| formula | symmetry | case | theory | remark | result |
|---|---|---|---|---|---|
| TiCu2Al on Si(110), with segregated Se | - | - | ML-r²SCAN with HSE06 band edges | this method failed a lab check | Schottky barrier height for electrons 0.27 eV |
| CsTiF5 | Pnma | Cs self-interstitial (Cs_i), at the chemical potential limit most favorable to the defect | ML-r²SCAN with HSE06 band edges | further charges may be stable | defect formation energy at mid-gap -0.85 eV |